Estimates, from a fitted model

# ML-estimated lattice parameter [nm]; ML-estimated volume per atom [Å³]; ML-estimated Debye temperature [K]
DyGe2Te2 (space group I4/mmm, No. 139) 0.4799 26.3 213
Bi2GdBrS4 (space group P4/mmm, No. 123) 0.4191 24.9 203
CaRu2 (space group Fd-3m) 0.706 17.84 285
Fe2.12O4Ti0.88 (space group Fd-3m, No. 227) 0.840 11.08 486
Zn10Co2Ce (space group P42/nnm, No. 134) 0.879 15.19 320
PPd2 (space group P4/nmm, No. 129) 0.671 14.24 204
K6PO5Br (space group F-43m, No. 216) 1.048 21.0 272
LuMg0.94Mn0.06O3 (space group P63cm) 0.633 11.93 470
CsNbMoO6 (space group Fd-3m) 1.028 16.24 316
YHf6Ni6 (space group P6/mmm) 0.668 17.05 253
Mn3Se (space group Fm-3m, No. 225) 0.5094 15.00 307
NiBa2H6 (space group Fm-3m, No. 225) 0.698 13.60 291
Tl2Ni2Sm3N3 (space group I4/mmm, No. 139) 0.3847 17.24 234
AlTlS2 (space group I4/mcm) 0.788 23.8 210
Al0.95Ce0.05 (space group Fm-3m) 0.928 17.96 445
CoScLa2O6 (space group R-3c, No. 167) 0.6053 12.18 470
Bi2YbS4Br (space group P4/mmm, No. 123) 0.4349 24.8 187
AgMn3Zr3F20 (space group P63/m, No. 176) 0.846 15.58 293
Re2Gd (space group Fd-3m, No. 227) 0.736 18.70 235
SrGe3B (space group I4mm, No. 107) 0.4748 19.11 315
Nd0.48Zr0.52 (space group P63/mmc, No. 194) 0.3553 28.5 196
MoLi2KF6 (space group Fm-3m, No. 225) 0.753 13.22 369
CrAsPd (space group P-62m, No. 189) 0.666 15.21 250
Sc0.2Ta0.8N (space group Fm-3m, No. 225) 0.4833 10.54 418
Na3Mo2I9 (space group P63/mmc) 0.712 35.7 120
Rb2CuBr4Li4O2 (space group P42/mnm, No. 136) 0.719 21.6 205
Ni3SrO (space group Pm-3m, No. 221) 0.4153 13.82 302
Cd6Cl3O2 (space group Ia-3d, No. 230) 0.967 21.1 175
IrTl2Zn (space group P-3m1, No. 164) 0.5288 20.4 155
NdSb2Au (space group P4/nmm, No. 129) 0.4376 24.6 210
Be5Fe (space group F-43m, No. 216) 0.5814 8.34 937
SrY2SnO6 (space group R-3) 0.703 14.22 457